{"formula": "Y6N2AsGa3", "sg": "C2/m, no. 12", "xc": "ML-r²SCAN", "intensity reflection coefficient at 650 nm [%]": 44.4}
{"formula": "RuIrCu", "sg": "P4/nmm, no. 129", "xc": "ML-r²SCAN", "intensity reflection coefficient at 650 nm [%]": 73.5}